Estimated by a model fitted to DFT

Task: estimate the ML-estimated r2SCAN result for interstitial hafnium (Hf_i) diffusion in zircon-type ZrSiO4 (I41/amd) (doubly positive).
Answer: migration barrier 0.51 eV

Task: estimate the ML-HSE06 result for gallium at the copper position adjacent to tungsten at the copper position in Cu2O (Pn-3m).
Answer: pair binding energy (positive = bound) for neutral pair from neutral constituents 0.18 eV

Q: What does ML-HSE06 give for antimony at the boron position adjacent to zinc at the boron position in BN (F-43m)?
A: The pair binding energy (positive = bound) for (Sb_B-Zn_B)^× formed from Sb_B^• + Zn_B′ is 0.81 eV.

Q: What does ML-predicted HSE06 give for Ba on Ga's site next to S on N's site in wurtzite GaN (P63mc)?
A: The pair binding energy (positive = bound) for (Ba_Ga-S_N)^× formed from Ba_Ga′ + S_N^• is 0.52 eV.

Q: What does estimated HSE06 give for sulfur at the oxygen position adjacent to a hydrogen interstitial in ferroelectric orthorhombic HfO2 (remark: shallow levels aren't counted)?
A: The trap level Et − Ev (−/+) is 4 eV.

Q: What does estimated HSE06 give for a vacancy of Ga next to a vacancy of Ga in zinc-blende GaP (F-43m)?
A: The pair binding energy (positive = bound) for EF at the VBM is 1.09 eV.

Q: What does ML-estimated HSE06 give for fluorine at the oxygen position adjacent to a lithium interstitial in monoclinic Ga2O3?
A: The pair binding energy (positive = bound) for (F_O-Li_i)^•• formed from F_O^• + Li_i^• is -0.39 eV.

Task: estimate the surrogate HSE06 result for antimony at the lanthanum position adjacent to zinc at the lanthanum position in hexagonal La2O3 (P-3m1) (remark: shallow levels aren't counted).
Answer: trap level Et − Ev (2+/3+) 0.6 eV

Q: What does ML-HSE06 give for sulfur at the carbon position adjacent to a potassium interstitial in 4H-SiC (remark: shallow levels aren't counted)?
A: The trap level Et − Ev (2+/3+) is 1.95 eV.

Q: What does estimated HSE06 give for tantalum at the molybdenum position adjacent to a lithium interstitial in molybdenite (MoS2) (P63/mmc)?
A: The pair binding energy (positive = bound) for (Ta_Mo-Li_i)^× formed from Ta_Mo′ + Li_i^• is 0.37 eV.

Task: estimate the ML-estimated HSE06 result for scandium at the gallium position adjacent to the arsenic vacancy in ZB GaAs.
Answer: pair binding energy (positive = bound) for (Sc_Ga-V_As)′ formed from Sc_Ga^× + V_As′ 0.63 eV

Q: What does estimated HSE06 give for O on Si's site next to interstitial Li in diamond cubic Si (Fd-3m) (remark: shallow levels aren't counted)?
A: The trap level Et − Ev (−/0) is 1.03 eV.

Q: What does ML-HSE06 give for P on Si's site next to interstitial Ge in zinc-blende SiGe (F-43m) (an ordered alloy)?
A: The pair binding energy (positive = bound) for (P_Si-Ge_i)^× formed from P_Si^• + Ge_i^× + e⁻ is 0.52 eV.

Q: What does ML-r2SCAN give for tellurium-vacancy-assisted migration of tellurium-site nitrogen in zinc-blende CdTe (F-43m) (net charge 0)?
A: The migration barrier is 1.72 eV.

Q: What does estimated HSE06 give for a tellurium substitutional adjacent to a sodium interstitial in Ge-I?
A: The pair binding energy (positive = bound) for (Te_Ge-Na_i)^••• formed from Te_Ge^•• + Na_i^• is -0.54 eV.

Task: estimate the ML-estimated r2SCAN result for Sb migration by the interstitial mechanism in GeO2 (P42/mnm) (rutile, charge +3).
Answer: migration barrier 1.94 eV

Task: estimate the ML-estimated HSE06 result for indium at the aluminum position adjacent to silicon at the aluminum position in corundum (Al2O3).
Answer: pair binding energy (positive = bound) for (In_Al-Si_Al)′ formed from In_Al^× + Si_Al′ 0.63 eV

Task: estimate the ML-predicted HSE06 result for nitrogen at the arsenic position adjacent to tellurium at the arsenic position in CuAu-I ordered In0.5Ga0.5As (P-4m2) (an ordered alloy).
Answer: pair binding energy (positive = bound) for (N_As-Te_As)^• formed from N_As^× + Te_As^• 0.1 eV

Task: estimate the ML-estimated HSE06 result for germanium at the silicon position adjacent to lithium at the silicon position in quartz (SiO2) (P3221).
Answer: pair binding energy (positive = bound) for (Ge_Si-Li_Si)′′ formed from Ge_Si^× + Li_Si′′ 0.25 eV

Task: estimate the surrogate HSE06 result for Al on Y's site next to Ta on Y's site in cubic Y2O3 (Ia-3).
Answer: pair binding energy (positive = bound) for (Al_Y-Ta_Y)^× formed from Al_Y^× + Ta_Y^× 0.38 eV

Task: estimate the ML-estimated HSE06 result for arsenic at the titanium position adjacent to calcium at the titanium position in tetragonal TiSrO3 (I4/mcm).
Answer: pair binding energy (positive = bound) for (As_Ti-Ca_Ti)′′′ formed from As_Ti′ + Ca_Ti′′ -0.03 eV

Task: estimate the estimated HSE06 result for a magnesium substitutional adjacent to a lithium interstitial in cubic diamond (C) (remark: shallow levels aren't counted).
Answer: trap level Et − Ev (−/0) 2.11 eV

Q: What does surrogate HSE06 give for Mn on Zn's site next to N on O's site in wurtzite ZnO (P63mc)?
A: The pair binding energy (positive = bound) for EF at midgap is 0.88 eV.

Task: estimate the ML-HSE06 result for Sr on Al's site next to Zn on Al's site in wurtzite AlN (P63mc).
Answer: pair binding energy (positive = bound) for EF at the CBM -0.46 eV

Task: estimate the ML-HSE06 result for potassium at the tin position adjacent to tantalum at the tin position in alpha-SnO (P4/nmm).
Answer: pair binding energy (positive = bound) for neutral pair from neutral constituents 0.9 eV

Q: What does ML-r2SCAN give for silver-vacancy-assisted migration of silver-site sulfur in fcc Ag (Fm-3m)?
A: The migration barrier is 0.47 eV.

Q: What does ML-predicted HSE06 give for a carbon interstitial adjacent to a sodium interstitial in anatase (TiO2) (remark: shallow levels aren't counted)?
A: The trap level Et − Ev (3+/5+) is 2.82 eV.

Task: estimate the surrogate HSE06 result for beryllium at the zirconium position adjacent to a carbon interstitial in monoclinic ZrO2 (P21/c).
Answer: pair binding energy (positive = bound) for (Be_Zr-C_i)′ formed from Be_Zr′′ + C_i^• 2.38 eV

Task: estimate the ML-predicted HSE06 result for interstitial Cl next to interstitial Co in cubic Sc2O3 (Ia-3).
Answer: pair binding energy (positive = bound) for EF at midgap 0.27 eV

Q: What does ML-predicted HSE06 give for indium at the zinc position adjacent to tungsten at the zinc position in ZnTe (F-43m)?
A: The pair binding energy (positive = bound) for (In_Zn-W_Zn)^× formed from In_Zn^• + W_Zn′ is 0.39 eV.

Q: What does ML-predicted HSE06 give for fluorine at the oxygen position adjacent to a nitrogen interstitial in bixbyite In2O3?
A: The pair binding energy (positive = bound) for (F_O-N_i)^••• formed from F_O^• + N_i^•• is -0.73 eV.

Task: estimate the ML-predicted HSE06 result for a nitrogen interstitial adjacent to a nickel interstitial in periclase (MgO) (remark: shallow levels aren't counted).
Answer: trap level Et − Ev (2+/3+) 1.21 eV